Estimates, from a fitted model

# ML-estimated shear modulus [GPa]; ML-estimated formation enthalpy [eV/atom]; ML-estimated bulk modulus B [GPa]; ML-estimated Debye temperature [K]
LiBa2ReSb4, 21.3 -0.62 42 180
Ba0.42Ni4Sb8.3Sn3.7 [Im-3], 43.3 -0.27 76 260
Hf0.8K0.2C0.967, 110 -0.72 170 440
KZnPd2N2, 34.5 -0.10 70 280
LaAl0.24Ni4.76, 60 -0.28 140 370
TaNbGa2O8, 82 -2.69 200 510